Q: What does ML-r²SCAN, quasi-harmonic to first order give for Ca4Nb2O9 (P-3c1)?
A: The average linear CTE at 300 K (r2SCAN) is 8.6 10⁻⁶/K.

Q: What does ML-r²SCAN, quasi-harmonic to first order give for CaAsO3H (P21/c, #14)?
A: The average linear CTE at 300 K (r2SCAN) is 14.1 10⁻⁶/K.

Q: What does ML-r²SCAN, quasi-harmonic to first order give for Ta5C3N2 (R-3m, #166)?
A: The average linear CTE at 300 K (r2SCAN) is 6.2 10⁻⁶/K.

Q: What does ML-r²SCAN, quasi-harmonic to first order give for C15 Co2Sc?
A: The average linear CTE at 300 K (r2SCAN) is 12.7 10⁻⁶/K.

Task: estimate the ML-r²SCAN, quasi-harmonic to first order result for CoCaSi3 (I4mm, #107).
Answer: average linear CTE at 300 K (r2SCAN) 11.4 10⁻⁶/K

Q: What does ML-r²SCAN, quasi-harmonic to first order give for CaRaO2 (R-3m, #166)?
A: The average linear CTE at 300 K (r2SCAN) is 15.6 10⁻⁶/K.

Q: What does ML-r²SCAN, quasi-harmonic to first order give for Ti3U2O12 (Pbcn)?
A: The average linear CTE at 300 K (r2SCAN) is 2.4 10⁻⁶/K.

Task: estimate the ML-r²SCAN result for SnY16CN14 (I4/mmm, #139).
Answer: mean linear CTE at 300 K 8.7 10⁻⁶/K

Q: What does ML-r²SCAN give for BeMgS2 (P3m1, #156)?
A: The mean linear CTE at 300 K is 7.0 10⁻⁶/K.

Task: estimate the ML-r²SCAN result for Ti3Zn3N (Fd-3m).
Answer: mean linear CTE at 300 K 10.1 10⁻⁶/K

Q: What does ML-r²SCAN+rVV10, quasi-harmonic to first order give for Sr2O8Se2 (C2/c, #15)?
A: The average linear CTE at 300 K (r2SCAN) is 17.1 10⁻⁶/K.

Task: estimate the ML-r²SCAN, quasi-harmonic to first order result for Ni4CdTl4S11 (P42mc, #105).
Answer: average linear CTE at 300 K (r2SCAN) 12.8 10⁻⁶/K

Task: estimate the ML-r²SCAN, quasi-harmonic to first order result for double perovskite WZnCa2O6.
Answer: average linear CTE at 300 K (r2SCAN) 10.4 10⁻⁶/K

Q: What does ML-r²SCAN, quasi-harmonic to first order give for BaN2 (I4/mmm, #139)?
A: The average linear CTE at 300 K (r2SCAN) is 18.5 10⁻⁶/K.

Task: estimate the ML-r²SCAN result for Fe3NbScGe (P63mc, #186).
Answer: mean linear CTE at 300 K 9.2 10⁻⁶/K

Task: estimate the ML-r²SCAN, quasi-harmonic to first order result for WSc2Si2 (Pnna, #52).
Answer: average linear CTE at 300 K (r2SCAN) 7.7 10⁻⁶/K

Task: estimate the ML-r²SCAN, quasi-harmonic to first order result for Ag3CoInLa21 (Pm-3m, #221).
Answer: average linear CTE at 300 K (r2SCAN) 12.3 10⁻⁶/K

Task: estimate the ML-r²SCAN, quasi-harmonic to first order result for Ti3N4 (Cmcm, #63).
Answer: average linear CTE at 300 K (r2SCAN) 9.6 10⁻⁶/K

Q: What does ML-r²SCAN, quasi-harmonic to first order give for SnHfNi2O6 (R3, #146)?
A: The average linear CTE at 300 K (r2SCAN) is 6.0 10⁻⁶/K.

Q: What does ML-r²SCAN give for AlTaCo2 (Fm-3m, #225)?
A: The mean linear CTE at 300 K is 6.8 10⁻⁶/K.

Task: estimate the ML-r²SCAN result for V4CP2N (Cmmm).
Answer: mean linear CTE at 300 K 7.5 10⁻⁶/K

Task: estimate the ML-r²SCAN, quasi-harmonic to first order result for HoLiCO4 (Pnma, #62).
Answer: average linear CTE at 300 K (r2SCAN) 15.8 10⁻⁶/K

Task: estimate the ML-r²SCAN, quasi-harmonic to first order result for IrCaSi3 (I4mm, #107).
Answer: average linear CTE at 300 K (r2SCAN) 10.1 10⁻⁶/K

Q: What does ML-r²SCAN give for W2Ti5C3 (P-3m1, #164)?
A: The mean linear CTE at 300 K is 5.6 10⁻⁶/K.